Estimates for ideal, clean interfaces

Q: What does surrogate r2SCAN+rVV10 give for the YGe(001) [Cmcm]/BaCO₃(001) [Pnma] interface (remark: this method failed a lab check: work of separation)?
A: The interfacial work of separation is 1.08 J/m^2.

Q: What does surrogate r2SCAN+rVV10 give for the HoRh(110) [Pm-3m]/NaTmS₂(10-14) [R-3m] interface (remark: this method failed a lab check: work of separation)?
A: The interfacial work of separation is 1.4 J/m^2.

Q: What does surrogate r2SCAN+rVV10 give for the TaN(10-10) [P-6m2]/CoPt(001) [P4/mmm] interface?
A: The interfacial work of separation is 3.52 J/m^2.

Task: estimate the surrogate r2SCAN+rVV10 result for Tl(0001) on Ca-ended CaZrO3(010) (orthorhombic perovskite structure) (remark: this method failed a lab check: a work of adhesion's change between two substrates).
Answer: interfacial work of separation 0.57 J/m^2

Q: What does surrogate r2SCAN+rVV10 give for the Zr₅Ge₃(0001) [P6₃/mcm]/TaSi₂(0001) [P6₄22] interface?
A: The interfacial work of separation is 3.59 J/m^2.

Task: estimate the surrogate r2SCAN+rVV10 result for the MgAg(110) [Pm-3m]/PbS(111) [Fm-3m] interface (remark: this method failed a lab check: work of separation).
Answer: interfacial work of separation 0.53 J/m^2

Task: estimate the surrogate r2SCAN+rVV10 result for the C(111) [Fd-3m]/InI(010) [Cmcm] interface.
Answer: interfacial work of separation 1.15 J/m^2

Task: estimate the surrogate r2SCAN+rVV10 result for the Cd(0001) [P6₃/mmc]/ZrC(100) [Fm-3m] interface.
Answer: interfacial work of separation 1.43 J/m^2

Q: What does surrogate r2SCAN+rVV10 give for the AlSb(111)B [F-43m]/C(111) [Fd-3m] interface?
A: The interfacial work of separation is 3.33 J/m^2.

Task: estimate the surrogate r2SCAN+rVV10 result for P-6m2 NbN(10-10) on P63/mmc Sr(10-11).
Answer: interfacial work of separation 2.1 J/m^2

Q: What does surrogate r2SCAN+rVV10 give for the PtGe₂(110) [Pnnm]/BaF₂(110) [Fm-3m] interface (remark: this method failed a lab check: work of separation)?
A: The interfacial work of separation is 0.42 J/m^2.

Task: estimate the surrogate r2SCAN+rVV10 result for the MoO₃(100) [Pnma]/Ga₂AsP(100) [P-4m2] [zincblende (110)] interface.
Answer: interfacial work of separation 0.46 J/m^2